These calculated values have been blurred a little, so none is exact

## 4H-SiC, vacancy-C pair (V_Si–C_Si)
approximate HSE06 results
remark: C_Si–v_Si can rearrange into a lower defect; v_Si can rearrange into a lower defect
binding energy (energy released on pairing) for C_Si× + V_Si× → (C_Si-V_Si)×: 0.25 eV

## baddeleyite-type HfO2, H-Ta pair (H_i–Ta_Hf)
approximate HSE06 results
binding energy (energy released on pairing) for Ta_Hf• + H_i′ → (Ta_Hf-H_i)×: 0.99 eV